Estimated by a model fitted to DFT

We ran ML-r²SCAN+rVV10 on a lithium (110) coating on tantalum carbide (001) (remark: this method has passed no lab check, and failed one on pairs that react) and found that its work of separation is 1.79 J m⁻². When P63/mmc Ta4AlC3(0001) on I4/mmm WSi2(001) is calculated with ML-r²SCAN+rVV10, the work of separation is 4.52 J m⁻².